Machine-learning estimates, not calculations

Task: estimate the ML-predicted r²SCAN+rVV10 result for I4/mmm SrGa4(103) on Pm-3m AuZn(110).
Answer: W<sub>sep</sub> 1.7 J/m^2